Estimated by a model fitted to DFT

ML-r²SCAN+rVV10 predicts that P6$_{3}$/mmc Sr(0001) deposited on P4/mmm FePt(001) has a separation work of 2.53 J/m².
ML-r²SCAN+rVV10 gives I4/mmm TiAl$_{3}$(001) deposited on Fm$\bar{3}$m Mg$_{2}$Ge(110) (remark: this method failed a lab check: work of separation) a separation work of 1.96 J/m².
ML-r²SCAN+rVV10 predicts that P4/nmm Bi$_{2}$OS$_{2}$(001) deposited on Fm$\bar{3}$m NaBr(100) has a separation work of 0.26 J/m².
ML-r²SCAN+rVV10 gives Pm-3m Pd3Sn(111) on Pm-3m LaCd(111) a separation work of 2.6 J/m².
ML-r²SCAN+rVV10 predicts that Cmcm TaB(001) deposited on P6$_{3}$/mmc CuS(0001) has a separation work of 3.03 J/m².
ML-r²SCAN+rVV10 gives I$\bar{4}$2d AgAlSe$_{2}$(101) deposited on R$\bar{3}$m CuRhO$_{2}$(01$\bar{1}$2) a separation work of 1.7 J/m².
ML-r²SCAN+rVV10 gives Fddd Ag2SO4(011) on Pbam Ca2SnO4(010) a separation work of 1.61 J/m².
ML-r²SCAN+rVV10 gives Pm$\bar{3}$m TmTl(110) deposited on Pnma ScAlO$_{3}$(001) (remark: this method failed a lab check: work of separation) a separation work of 2 J/m².
ML-r²SCAN+rVV10 gives I4/mmm Bi2O2Se(103) on R-3m RbSmSe2(0001) a separation work of 0.32 J/m².
ML-r²SCAN+rVV10 predicts that Fm$\bar{3}$m TaC(100) deposited on C2/c LuNbO$_{4}$(110) (remark: this method failed a lab check: work of separation) has a separation work of 1.13 J/m².
ML-r²SCAN+rVV10 gives P6$_{3}$/mmc Hf$_{3}$Al$_{3}$C$_{5}$(0001) deposited on R$\bar{3}$m AgScO$_{2}$(0001) (remark: this method failed a lab check: work of separation) a separation work of 2.53 J/m².
ML-r²SCAN+rVV10 gives P4/mmm BaNb4O6(001) on R-3m B13C2(01-15) a separation work of 1.46 J/m².
ML-r²SCAN+rVV10 gives a film of Mo(110) on CdF$_{2}$(111) (remark: this method failed a lab check: a work of adhesion's change between two substrates) an ideal work of separation (W$_{sep}$) of 1.36 J/m².
ML-r²SCAN+rVV10 gives Im$\bar{3}$m Ta(110) deposited on Fd$\bar{3}$m HfMo$_{2}$(110) a separation work of 4.61 J/m².
ML-r²SCAN+rVV10 gives P$\bar{6}$m2 NbN(10$\bar{1}$0) deposited on Im$\bar{3}$m Li(100) a separation work of 1.83 J/m².
ML-r²SCAN+rVV10 predicts that P2$_{1}$/c Pb$_{2}$O$_{3}$(10$\bar{1}$) deposited on Fm$\bar{3}$m KH(100) has a separation work of 0.72 J/m².
ML-r²SCAN+rVV10 predicts that Fm$\bar{3}$m Ir$_{2}$P(100) deposited on Cmc2$_{1}$ Bi$_{2}$GeO$_{5}$(100) (remark: this method failed a lab check: work of separation) has a separation work of 2.02 J/m².
ML-r²SCAN+rVV10 gives P6$_{3}$/mmc C(0001) deposited on P$\bar{3}$m1 TiSe$_{2}$(0001) a separation work of 0.43 J/m².
ML-r²SCAN+rVV10 predicts that Fd$\bar{3}$m C(100) deposited on Fm$\bar{3}$m ZrO$_{2}$(110) has a separation work of 1.73 J/m².
ML-r²SCAN+rVV10 gives a film of Pb(001) on CaZrO$_{3}$(001) (remark: this method failed a lab check: a work of adhesion's change between two substrates) an ideal work of separation (W$_{sep}$) of 0.45 J/m².
ML-r²SCAN+rVV10 gives I4/mmm WSi2(101) on P4/mmm PdHg(110) a separation work of 2.56 J/m².
ML-r²SCAN+rVV10 predicts that P6/mmm YGa$_{2}$(11$\bar{2}$0) deposited on P4/mmm TiAlN$_{2}$(001) [rock salt (100)] has a separation work of 1.8 J/m².
ML-r²SCAN+rVV10 gives Pm$\bar{3}$m NiAl(110) deposited on P6$_{3}$/mmc SrIn$_{2}$P$_{2}$(0001) (remark: this method failed a lab check: work of separation) a separation work of 2.05 J/m².
ML-r²SCAN+rVV10 gives P6$_{3}$/mmc ZrNi$_{3}$(10$\bar{1}$0) deposited on P4/nmm SrTiN$_{2}$(001) (remark: this method failed a lab check: work of separation) a separation work of 1.4 J/m².
ML-r²SCAN+rVV10 gives R$\bar{3}$m NaTmS$_{2}$(0001) deposited on R3c Ag$_{3}$AsS$_{3}$(11$\bar{2}$0) a separation work of 0.76 J/m².
ML-r²SCAN+rVV10 gives Cmcm CaAg(010) on F-43m YPtSb(110) (remark: this method failed a lab check: work of separation) a separation work of 1.61 J/m².
ML-r²SCAN+rVV10 predicts that Pnma TiB(001) deposited on P6/mmm YCu$_{5}$(0001) has a separation work of 3.65 J/m².
ML-r²SCAN+rVV10 predicts that P6/mmm YCu$_{5}$(10$\bar{1}$0) deposited on Fm$\bar{3}$m Cu(110) has a separation work of 3.05 J/m².
ML-r²SCAN+rVV10 predicts that a film of Ga(010) on IrSi(011) (remark: this method has passed no lab check, and failed one on pairs that react) has an ideal work of separation (W$_{sep}$) of 2.42 J/m².
ML-r²SCAN+rVV10 gives Fm$\bar{3}$m LuS(100) deposited on P6$_{3}$/mcm Ti$_{5}$Si$_{3}$(0001) a separation work of 2.05 J/m².
ML-r²SCAN+rVV10 predicts that Fm$\bar{3}$m YP(100) deposited on P6$_{3}$/mmc Ti$_{3}$AlC$_{2}$(0001) has a separation work of 2.54 J/m².
ML-r²SCAN+rVV10 gives Pm$\bar{3}$m LaB$_{6}$(111) deposited on P$\bar{3}$m1 MgAl$_{2}$C$_{2}$(0001) (remark: this method failed a lab check: work of separation) a separation work of 1.15 J/m².